1. YGa7Se20 in Cm, (001) surface: ML-r²SCAN+rVV10 surface energy per unit area 0.16 J/m²
2. Zr₈Ga₂IrAu in R3m, (112̄0) face: ML-DFT-r2SCAN surface energy per unit area 1.77 J/m²
3. Ag₃SbSe₄ in P4̄3n, (210) face: ML-DFT-r2SCAN surface energy per unit area 0.26 J/m²
4. Ce₂NiSe₄ in P2₁, (101) face: ML-DFT-r2SCAN surface energy per unit area 0.51 J/m²
5. Cu2ZnTiO4 in P2/m, (001) surface: ML-DFT-r2SCAN surface energy per unit area 0.80 J/m²
6. SnGe₆Si₂H₁₈Cl₄ in P2₁/c, (102) face: ML-r²SCAN+rVV10 surface energy per unit area 0.12 J/m²
7. Zr₉In₂AgSnN₆ in C2/m, (100) face: ML-DFT-r2SCAN surface energy per unit area 0.97 J/m²
8. Na₂Ca₂Co₃O₁₀ in I4/mmm, (001) face: ML-DFT-r2SCAN surface energy per unit area 0.53 J/m²